Surrogate-model predictions

P21212 As2SO6(001) on P42/mnm TiO2(100); ML-predicted r2SCAN+rVV10; work per unit area to separate the interface into two free surfaces 0.42 J/m²
NbPd3(001) (I4/mmm) with a CuS2(110) (Pa-3) overlayer; ML-predicted r2SCAN+rVV10; work per unit area to separate the interface into two free surfaces 3.82 J/m²
Rh(100) (Fm-3m) with a ZrNi3(10-11) (P63/mmc) overlayer; ML-predicted r2SCAN+rVV10; work per unit area to separate the interface into two free surfaces 5.26 J/m²
Y2Ti2O7(100) (Fd-3m) with a PdGa(100) (P213) overlayer; ML-predicted r2SCAN+rVV10 (remark: this method failed a lab check: work of separation); work per unit area to separate the interface into two free surfaces 0.95 J/m²
Fm-3m LaSe(100) on P42/mnm IrO2(110); ML-predicted r2SCAN+rVV10; work per unit area to separate the interface into two free surfaces 3.62 J/m²
Y4C5(110) (Pbam) with a Nb5Se4(110) (I4/m) overlayer; ML-predicted r2SCAN+rVV10; work per unit area to separate the interface into two free surfaces 1.47 J/m²
C2/m TiO(20-1) on Fmmm Rb2P3(111); ML-predicted r2SCAN+rVV10 (remark: this method failed a lab check: work of separation); work per unit area to separate the interface into two free surfaces 1.27 J/m²
Pm-3m LaPd3(110) on P-4m2 AlInP2(100) [zincblende (110)]; ML-predicted r2SCAN+rVV10 (remark: this method failed a lab check: work of separation); work per unit area to separate the interface into two free surfaces 2.5 J/m²
CoGa3(001) (P42/mnm) with a VN(100) (Fm-3m) overlayer; ML-predicted r2SCAN+rVV10; work per unit area to separate the interface into two free surfaces 1.73 J/m²
Li3NbO4(100) (I-43m) with a VTc(100) (Pm-3m) overlayer; ML-predicted r2SCAN+rVV10 (remark: this method failed a lab check: work of separation); work per unit area to separate the interface into two free surfaces 3.26 J/m²
Pt6Si5(001) (P21/m) with a Ti5Se4(100) (I4/m) overlayer; ML-predicted r2SCAN+rVV10; work per unit area to separate the interface into two free surfaces 1.34 J/m²
La2O3(110) (Ia-3) with a Pd3Sn(110) (Pm-3m) overlayer; ML-predicted r2SCAN+rVV10 (remark: this method failed a lab check: work of separation); work per unit area to separate the interface into two free surfaces 1.55 J/m²